{"formula": "two-layer SnFeCl₅", "xc": "ML-r2SCAN+rVV10", "remark": "this method failed a lab check", "W_sep [J m⁻²]": 0.205}
{"formula": "ordered Ga₀.₅Al₀.₅As₀.₅P₀.₅", "sg": "I2₁2₁2₁", "case": "aluminum vacancy migration, ion charge: 3, path: the easiest", "xc": "ML-HSE06 on a learned potential's paths", "E_mig [eV]": 1.82}
{"formula": "Ag₂FeF₇ (silver iron fluoride)", "sg": "C2/c", "xc": "ML-HSE", "estimated energy gap [eV]": 2.10}
{"formula": "C9H20N4", "sg": "Cmc21", "xc": "ML-r2SCAN+rVV10", "effective mass of electrons [m_0]": 2.50}
{"formula": "Sr₂P₂Se₆", "sg": "R3̄", "case": "selenium-site chlorine", "xc": "ML-HSE", "remark": "further charges may be stable", "charge-state transition level (1+/0) referenced to the VBM [eV]": 1.28}
{"formula": "HgZnS2", "sg": "P-4m2", "case": "F on S's site, in the growth that favours it most", "xc": "ML-r2SCAN+rVV10 with HSE06 band edges", "remark": "further charges may be stable", "formation energy with the Fermi level at midgap [eV]": 0.66}
{"formula": "tetragonal InGaAs₂(112) [zincblende (110)]/cubic carbon(100) heterointerface", "xc": "ML-r2SCAN+rVV10 with HSE06 band edges", "valence band offset ΔEv (positive if lower in the substrate) [eV]": 0.33}
{"formula": "Ba₂ZnZrSe₅ (barium zinc zirconium selenide)", "sg": "Pna2₁", "case": "at 300 kelvin", "xc": "ML-r2SCAN+rVV10", "lattice thermal conductivity κ_pure of isotopically pure material [W/m·K]": 1.02}
{"formula": "cadmium(0001)/calcium tungstate (001) interface", "xc": "ML-r2SCAN+rVV10 with HSE06 band edges", "Schottky barrier Φn [eV]": 0.90}
{"formula": "C2S (Ca₂SiO₄)", "sg": "Cmce", "xc": "ML-r2SCAN+U", "formation enthalpy [eV/atom]": -3.27}
{"formula": "SrPr₂CaO₅ (strontium praseodymium calcium oxide)", "sg": "I4/mcm", "xc": "ML-r²SCAN", "shear modulus [GPa]": 53}
{"formula": "Y₂TiPt₃Al₄ intermetallic", "sg": "P4̄m2", "xc": "ML-r²SCAN", "plasma energy ħω_p [eV]": 3.51}
{"formula": "M-neodymium niobate", "xc": "ML-r²SCAN", "remark": "without LO-TO splitting", "highest-frequency Γ mode without LO–TO splitting [cm⁻¹]": 809}
{"formula": "orthorhombic silicon diselenide (010) on an orthorhombic AuSn₄(010) substrate", "xc": "ML-r2SCAN+rVV10", "remark": "this method failed a lab check", "ideal work of separation [J m⁻²]": 0.28}
{"formula": "Se₀.₅₂Sb₀.₃₇As₀.₁₁ glass", "xc": "an ML model of a learned potential", "mass density (ρ) [g/cc]": 5.12}
{"formula": "TiVFe₄Ge₂ (titanium vanadium iron germanide)", "sg": "R3̄m", "xc": "ML-r²SCAN", "shear modulus [GPa]": 105}